Surrogate-model predictions for possibly hypothetical materials:

ML-r2SCAN meta-GGA run on PdSrBaO3 [C2/m], neutral vacancy on the Sr sublattice (V_Sr), Sr-rich conditions finished: defect formation enthalpy ΔH_f = 6.90 eV